ML estimates for known or invented materials

* NbSe2(0001) contact to BaSnF6(10-10), lattice match 4: ML-r²SCAN+rVV10 with HSE06 band edges (remark: this method failed a lab check) Schottky barrier to the conduction band 2.4 eV